Pd2SnSe4 in P4_322, No. 95, Se vacancy migration, ion charge: -2, path: the easiest by ML-r2SCAN on a learned potential's paths -> activation energy for migration 0.99 eV
LaSbS3 in P2_1/m, No. 11, Sb vacancy migration, ion charge: 1, path: the easiest by ML-r2SCAN on a learned potential's paths -> activation energy for migration 1.13 eV
Zn8Te7Se in F-43m, Se migration by the interstitial mechanism, path: the easiest by ML-r2SCAN+rVV10 on a learned potential's paths -> activation energy for migration 0.60 eV
FeSbS in P2_13, No. 198, interstitial S (S_i) diffusion, path: the easiest by ML-r2SCAN on a learned potential's paths -> activation energy for migration 0.69 eV